Surrogate-model predictions for known or invented materials (not calculations)

| crystal | space group | functional | resistivity at 300 K [μΩ cm] |
|---|---|---|---|
| B4Si7Ti22 | P-62m | ML-PBEsol | 55 |
| Mg3Mn4Ni9Mo2 | P312 | ML-r2SCAN | 53 |
| Fe4NTe2Zr2 | Cmm2 | ML-PBEsol | 126 |
| GeNiSb | P2/c | ML-r2SCAN | 24.1 |
| Nb7Co3Au14 | Imm2 | ML-PBEsol | 73 |
| AlPt2Sc4Y5 | Fdd2 | ML-r2SCAN | 227 |
| FeNiAs | P-62m | ML-r2SCAN | 76 |
| Au8Cu3FeIn3Pd | I-4m2 | ML-PBEsol | 13.0 |
| C5Zr6 | C2/m | ML-r2SCAN | 20.7 |
| C3NiW2 | R3m | ML-r2SCAN | 38.2 |
| GaHo2La2Sn | R-3m | ML-r2SCAN | 100 |
| AuBe4Al | R-3m | ML-r2SCAN | 10.3 |